Surrogate-model predictions

compound & method & remark & W$_{sep}$ [J/m²] \\
\hline
PrH$_{2}$ (111) grown on CoSn (0001) & ML-estimated r2SCAN+rVV10 & - & 2.46 \\
F-43m BN(110) on C2/m HgCdO2(100) & ML-estimated r2SCAN+rVV10 & - & 1.46 \\
S-terminated 211 MAX-type Ti$_{2}$SC (0001) covered by La (001) & ML-estimated r2SCAN+rVV10 & this method has passed no lab check, and failed one on pairs that react & 2.78 \\
Co$_{2}$Al$_{9}$ (001) grown on AgBr (100) & ML-estimated r2SCAN+rVV10 & this method failed a lab check: work of separation & 1.19 \\
Ta$_{2}$B (101) grown on CaSO$_{4}$ (001) & ML-estimated r2SCAN+rVV10 & this method failed a lab check: work of separation & 0.79 \\
Cu$_{2}$SnS$_{3}$ (010) grown on Sb$_{2}$S$_{3}$ (100) & ML-estimated r2SCAN+rVV10 & - & 0.42 \\
TbMg (100) grown on BaSiN$_{2}$ (010) & ML-estimated r2SCAN+rVV10 & this method failed a lab check: work of separation & 1.12 \\
Ti$_{3}$AlC (100) grown on TiGe$_{2}$ (001) & ML-estimated r2SCAN+rVV10 & - & 3.38 \\
RbAgO (110) grown on SrMg$_{2}$Bi$_{2}$ (10-11) & ML-estimated r2SCAN+rVV10 & - & 0.66 \\
HfSi (110) grown on Sr$_{2}$Si (001) & ML-estimated r2SCAN+rVV10 & this method failed a lab check: work of separation & 1.79 \\
PdGa (100) grown on t-HfO$_{2}$ (001) & ML-estimated r2SCAN+rVV10 & this method failed a lab check: work of separation & 1.02 \\
Fm-3m Cu(110) on P-3m1 MgBe2N2(0001) & ML-estimated r2SCAN+rVV10 & this method failed a lab check: work of separation & 1.47 \\
CoAl(110) on LiTaO3(11−20) (lithium niobate structure) & ML-estimated r2SCAN+rVV10 & this method failed a lab check: a work of adhesion's change between two substrates & 1.39 \\
VN (100) grown on NiO (100) & ML-estimated r2SCAN+rVV10 & this method failed a lab check: work of separation & 2.88 \\
Nb$_{3}$Sn (100) grown on NbIr$_{3}$ (110) & ML-estimated r2SCAN+rVV10 & - & 5.54 \\
Pd$_{4}$Se (110) grown on BaO (100) & ML-estimated r2SCAN+rVV10 & this method failed a lab check: work of separation & 1.31 \\